Neural-network predictions for known or invented materials

Se36Te29Si27Ge8 glass by ML-r2SCAN+D3 (remark: a learned potential made the glass) => predicted Eg (without band tails) 1.64 eV
Si38S37Te18Sb7 glass by ML-hybrid DFT (HSE06) (remark: a learned potential made the glass) => predicted Eg (without band tails) 2.31 eV
As41Te21Ge17Si17Se4 glass by ML-r2SCAN+D3 (remark: a learned potential made the glass) => predicted Eg (without band tails) 1.25 eV
Sc0.38Ti0.3Si0.24La0.08O1.49N0.18 glass by ML-DFT (r2SCAN) (remark: a learned potential made the glass) => predicted Eg including tail states 2.77 eV